{"formula": "film of cubic TaN(100) on tetragonal CuAlS2(110)", "xc": "ML-r2SCAN+rVV10", "interface dipole [eV]": -1.69}
{"formula": "La16GdY7Ge24", "sg": "Immm", "xc": "ML-r2SCAN+rVV10", "elastic constant (C66) [GPa]": 50.9}
{"formula": "La4Y12Fe3Ag12", "sg": "P2_12_12", "xc": "ML-r2SCAN", "permittivity at 633 nm (ε2)": 14.1}
{"formula": "VIrMo2", "sg": "Fm-3m", "xc": "ML-r2SCAN", "elastic constant (C12) [GPa]": 197}
{"formula": "TaVPt2", "sg": "Cmmm", "xc": "ML-r2SCAN", "absorption of a small sphere in water (700 to 1350 nm) [μm²/μm³]": 3.74}
{"formula": "Th2In7", "sg": "Pbam", "xc": "ML-r2SCAN", "rms Fermi velocity [×10⁵ m/s]": 5.59}
{"formula": "Zn2GeP2S", "sg": "I-4m2", "xc": "ML-r2SCAN+rVV10", "Young's modulus [GPa]": 119}
{"formula": "RhSnAs2", "sg": "P4_2/m", "case": "V_As^{×} defect, As-rich", "xc": "ML-r2SCAN+rVV10", "unrelaxed formation energy [eV]": 2.17}
{"formula": "RbNdGeO4", "sg": "Pnma", "case": "calculated at 300 K", "xc": "ML-r2SCAN", "median free path (heat carriers) [nm]": 24.2}
{"formula": "Ho2Sc3Cr3Cu3S15", "sg": "C2/c", "xc": "ML-r2SCAN", "remark": "4f moments left out", "Curie Weiss temperature [K]": 43}
{"formula": "Pd2Ni", "sg": "Cmcm", "xc": "ML-r2SCAN", "bulk over shear modulus": 3.10}
{"formula": "Ba2Pd4ZnAs3", "sg": "P-4m2", "xc": "ML-r2SCAN", "width of hyperbolic range [eV]": 0.000}